Machine-learning estimates, not calculations

[ML-predicted r2SCAN+rVV10] WC(10-11) [P-6m2]/ZrW2(100) [Fd-3m] interface: work of separation (WoS) = 4.98 J m-2
[ML-predicted r2SCAN+rVV10] Sn(110) [I4_1/amd]/CsF(110) [Fm-3m] interface (remark: this method failed a lab check: work of separation): work of separation (WoS) = 0.43 J m-2
[ML-predicted r2SCAN+rVV10] Tl(0001) [P6_3/mmc]/La2O2Se(0001) [P-3m1] interface (remark: this method failed a lab check: work of separation): work of separation (WoS) = 0.48 J m-2
[ML-predicted r2SCAN+rVV10] BiTi8O7(010) [Cmmm]/Fe(100) [Im-3m] interface: work of separation (WoS) = 3.66 J m-2
[ML-predicted r2SCAN+rVV10] TiO2(101) [P4_2/mnm]/KAgO(110) [I4/mmm] interface: work of separation (WoS) = 0.82 J m-2
[ML-predicted r2SCAN+rVV10] Ta3AlC2(0001) [P6_3/mmc]/BaO2(110) [I4/mmm] interface (remark: this method failed a lab check: work of separation): work of separation (WoS) = 2.03 J m-2
[ML-predicted r2SCAN+rVV10] TiSi(110) [Pnma]/FeNi3(100) [Pm-3m] interface: work of separation (WoS) = 4.41 J m-2
[ML-predicted r2SCAN+rVV10] Ti(10-10) [P6_3/mmc]/ThOSe(001) [P4/nmm] interface (remark: this method failed a lab check: work of separation): work of separation (WoS) = 1.88 J m-2
[ML-predicted r2SCAN+rVV10] Im-3m W(100) on Im-3m Ta(110): work of separation (WoS) = 5.37 J m-2
[ML-predicted r2SCAN+rVV10] W(100) [Pm-3n]/Co2FeAl(100) [Fm-3m] interface: work of separation (WoS) = 5.01 J m-2
[ML-predicted r2SCAN+rVV10] BaSnO3(110) [Pm-3m]/Y2Ti2O7(110) [Fd-3m] interface: work of separation (WoS) = 1.24 J m-2
[ML-predicted r2SCAN+rVV10] BaO-terminated BaTiO3(001) with a Cd(0001) overlayer (remark: this method failed a lab check: a work of adhesion's change between two substrates): interfacial cleavage energy = 0.49 J m-2
[ML-predicted r2SCAN+rVV10] P63mc MgTe(10-10) on Pmmn CrSBr(001): work of separation (WoS) = 0.17 J m-2
[ML-predicted r2SCAN+rVV10] Mo2N(100) [I4_1/amd]/CoGa3(111) [P4_2/mnm] interface: work of separation (WoS) = 2.8 J m-2
[ML-predicted r2SCAN+rVV10] Ti3AlC(100) [Pm-3m]/RuO2(100) [P4_2/mnm] interface: work of separation (WoS) = 5.39 J m-2
[ML-predicted r2SCAN+rVV10] Pt2Si(101) [I4/mmm]/Pa(101) [I4/mmm] interface: work of separation (WoS) = 4.14 J m-2
[ML-predicted r2SCAN+rVV10] TaS2(0001) [P6_3/mmc]/RuP2(010) [Pnnm] interface (remark: this method failed a lab check: work of separation): work of separation (WoS) = 0.73 J m-2
[ML-predicted r2SCAN+rVV10] Fd-3m ZrMo2(110) on P4/mmm FePd(101): work of separation (WoS) = 4.04 J m-2
[ML-predicted r2SCAN+rVV10] PrB6(111) [Pm-3m]/InGaO3(0001) [P6_3/mmc] interface (remark: this method failed a lab check: work of separation): work of separation (WoS) = 1.33 J m-2
[ML-predicted r2SCAN+rVV10] FeB(210) [Pnma]/Pr2O2S(01-11) [P-3m1] interface (remark: this method failed a lab check: work of separation): work of separation (WoS) = 1.28 J m-2
[ML-predicted r2SCAN+rVV10] R-3m SrCN2(11-20) on I-42d MgGeP2(101): work of separation (WoS) = 1.18 J m-2
[ML-predicted r2SCAN+rVV10] P63/mmc Lu(10-11) on Cmcm BaPd(010): work of separation (WoS) = 1.67 J m-2
[ML-predicted r2SCAN+rVV10] YGe3(010) [Cmcm]/SrPd5(0001) [P6/mmm] interface: work of separation (WoS) = 3.8 J m-2
[ML-predicted r2SCAN+rVV10] NiSi2(110) [Fm-3m]/V(100) [Im-3m] interface: work of separation (WoS) = 3.79 J m-2